Estimated by a model fitted to DFT

Calculations on a complex of substitutional Si on the Zr sublattice and a Ta atom occupying a Hf site in HfZrO4 (space group Pc) (an ordered alloy) with ML-estimated HSE06 yield a defect-pair binding energy for Si_Zr(-1) + Ta_Hf(0) → Si_Zr–Ta_Hf(-1) of 0.37 eV.